These calculated values have been blurred a little, so none is exact

Compound & Symmetry & Case & Theory & Remark & Result \\
\hline
4H-silicon carbide & - & C-F pair (C$_\text{Si}$–F$_\text{C}$) & approximate HSE06 & - & E(0/+) - E$_{VBM}$ 1.81 eV \\
diamond cubic Si & Fd-3m & S on Si's site next to interstitial N & approximate HSE06 & - & binding energy for E$_{F}$ at midgap (positive if bound) 1.9 eV \\
ZnTe & F-43m & F migration by the interstitial mechanism, zinc-blende, charge -1 & approximate r2SCAN & - & three-dimensional migration energy 1.52 eV \\
zincblende gallium(III) arsenide & - & Ga-Zn pair (Ga$_\text{As}$–Zn$_\text{Ga}$) & approximate HSE06 & - & E(2-/-) - E$_{VBM}$ 1.02 eV \\
hafnia & Pca2$_{1}$ & C-H pair (C$_\text{O}$–H$_\text{i}$) & approximate HSE06 & C_O–H_i(+5) may not be converged & E(3+/5+) - E$_{VBM}$ 2.21 eV \\
wurtzite aluminum nitride & - & H-H pair (H$_\text{i}$–H$_\text{i}$) & approximate HSE06 & - & E(2-/0) - E$_{VBM}$ 4.68 eV \\
HZO & Pc & La-W pair (La$_\text{Zr}$–W$_\text{Hf}$), ordered alloy & approximate HSE06 & - & E(2-/-) - E$_{VBM}$ 4.64 eV \\
beta-Si3N4 & P63/m & interstitial H next to interstitial H & approximate HSE06 & - & E(0/2+) - E$_{VBM}$ 1.24 eV \\
zincblende SiGe & F$\bar{4}$3m & As-vacancy pair (As$_\text{Si}$–V$_\text{Si}$), ordered alloy & approximate HSE06 & As_Si–v_Si(-1) can rearrange into a lower defect; As_Si–v_Si(-2) can rearrange into a lower defect & E(2-/-) - E$_{VBM}$ 0.88 eV \\
ZrSiO4 & I41/amd & F on O's site next to La on Zr's site & approximate HSE06 & - & binding energy for (F$_\text{O}$–La$_\text{Zr}$)$^{+}$ from F$_\text{O}^{+}$ + La$_\text{Zr}^{0}$ (positive if bound) 0.57 eV \\
wurtzite zinc(II) oxide & - & zinc divacancy (V$_\text{Zn}$–V$_\text{Zn}$) & approximate HSE06 & - & binding energy for (V$_\text{Zn}$–V$_\text{Zn}$)$^{3-}$ from V$_\text{Zn}^{2-}$ + V$_\text{Zn}^{-}$ (positive if bound) 0.07 eV \\
Al2O3 & C2/m & Pd migration by the interstitial mechanism, θ-phase, charge +2 & approximate r2SCAN & - & energy barrier for migration along [0 1 0] 1.13 eV \\
monoclinic zirconium dioxide & - & Sc-Si pair (Sc$_\text{Zr}$–Si$_\text{Zr}$) & approximate HSE06 & the host may rearrange around Sc_Zr–Si_Zr(+2); the host may rearrange around Sc_Zr(+1) & binding energy for Fermi level at the host's own trapped hole's level (positive if bound) 0.64 eV \\
periclase (magnesia) & - & F-Sc pair (F$_\text{O}$–Sc$_\text{Mg}$) & approximate HSE06 & at or just beyond a band edge in HSE06 & E(-/0) - E$_{VBM}$ 6.46 eV \\
2H-tungsten diselenide & - & Re-vacancy pair (Re$_\text{W}$–V$_\text{W}$) & approximate HSE06 & - & E(-/0) - E$_{VBM}$ 0.64 eV \\
hafnon (hafnium orthosilicate) & - & La-H pair (La$_\text{Hf}$–H$_\text{i}$) & approximate HSE06 & - & binding energy for (La$_\text{Hf}$–H$_\text{i}$)$^{+}$ from La$_\text{Hf}^{0}$ + H$_\text{i}^{+}$ (positive if bound) 0.01 eV \\
zincblende cadmium telluride & - & C hopping between interstitial positions, neutral charge state, unpaired electrons: 2 & approximate r2SCAN & If the spin changes on the way, to 0 unpaired electrons, the barrier in r2SCAN could be as low as 0.78 eV; If the spin changes on the way, to 0 unpaired electrons, the barrier in HSE06 could be as low as 0.80 eV & three-dimensional migration energy 1.15 eV \\
diamond-cubic carbon & - & migration of the Bi$_\text{C}$–V$_\text{C}$ pair, 1- charge state & approximate HSE06 & r2SCAN's barrier changed by -0.99 eV from the smaller supercell to the larger, so it may not be converged in the cell's size & three-dimensional migration energy 11.09 eV \\
zinc-blende InP & F-43m & N on P's site next to a vacancy of In & approximate HSE06 & N_P–v_In can rearrange into a lower defect; v_In can rearrange into a lower defect & binding energy for (N$_\text{P}$–V$_\text{In}$)$^{3-}$ from N$_\text{P}^{0}$ + V$_\text{In}^{3-}$ (positive if bound) 0.34 eV \\
fluorite calcium fluoride & - & vacancy-H pair (V$_\text{F}$–H$_\text{i}$) & approximate HSE06 & the atom fills the vacancy & binding energy for (V$_\text{F}$–H$_\text{i}$)$^{0}$ from V$_\text{F}^{+}$ + H$_\text{i}^{-}$ (positive if bound) 1.84 eV \\
hexagonal germania & - & N-N pair (N$_\text{O}$–N$_\text{O}$) & approximate HSE06 & - & binding energy for neutral pair from neutral constituents (positive if bound) 1.31 eV \\
cubic yttria & Ia$\bar{3}$ & N-H pair (N$_\text{O}$–H$_\text{i}$) & approximate HSE06 & - & E$_{CBM}$ - E(0/3+) 4.33 eV \\
2H-molybdenum disulphide & - & P-Re pair (P$_\text{S}$–Re$_\text{Mo}$) & approximate HSE06 & the donor level of Re_Mo is probably too deep & binding energy for E$_{F}$ at the VBM (positive if bound) 1.04 eV \\
wurtzite GaN & P63mc & Ca on Ga's site next to Mg on Ga's site & approximate HSE06 & - & binding energy for (Ca$_\text{Ga}$–Mg$_\text{Ga}$)$^{0}$ from Ca$_\text{Ga}^{0}$ + Mg$_\text{Ga}^{0}$ (positive if bound) -0.03 eV \\